Machine-learning estimates, not calculations

alpha-quartz SiO2 (space group P3221), Br on O's site next to Zn on Si's site by surrogate HSE06 → binding energy for all-neutral constituents 6.78 eV
zinc-blende InP (space group F-43m), one N atom in place of a host P atom adjacent to the Ga-on-P substitution by ML-estimated HSE06 (remark: shallow levels aren't counted) → 0/-1 level relative to the VBM 0.89 eV
baddeleyite-type HfO2, Nb occupying one Hf site next to the Li interstitial by estimated HSE06 → complex binding energy with E_F at the host's own trapped hole's level -0.09 eV
silicon, complex of a Bi_Si substitution and a potassium atom at an interstitial site by ML-predicted HSE06 (remark: shallow levels aren't counted) → ε(+2/0) above the valence band maximum 0.91 eV
GaN, Cr_int with charge +1, wurtzite by ML-estimated r2SCAN → migration barrier 1.5 eV
monoclinic ZrO2, carbon atom occupying an oxygen site next to tungsten substituting for zirconium by ML-estimated HSE06 (remark: shallow levels aren't counted) → ε(+6/+4) − E_V 2.24 eV
theta-Al2O3, substitutional Cd on the Al sublattice next to Sc substituting for Al by surrogate HSE06 → binding energy (positive if they attract) (Fermi level at the valence band's top) 0.1 eV
4H-SiC, Sc atom occupying a Si lattice site adjacent to a vanadium interstitial defect by surrogate DFT-HSE06 (remark: shallow levels aren't counted) → (0/-) thermodynamic transition level above the valence band edge 2.73 eV
β-Ga2O3, interstitial Li next to interstitial O by surrogate HSE06 → fixed-charge binding energy for Li_i(+1) + O_i(-2) → Li_i–O_i(-1) 1.68 eV
quartz-type GeO2, K on Ge's site next to interstitial K by ML-estimated HSE06 → stabilization energy of the pair in K_Ge(-2) + K_i(+1) → K_Ge–K_i(-1) 2.47 eV
diamond (C), Ge on the C site next to Pt on the C site by estimated HSE06 → neutral complex dissociation energy -0.22 eV
wurtzite AlN, Ga on the Al sublattice next to the Nb_Al substitutional defect by ML-HSE06 (remark: shallow levels aren't counted) → energy of the +2/+1 transition above the valence band top 3.01 eV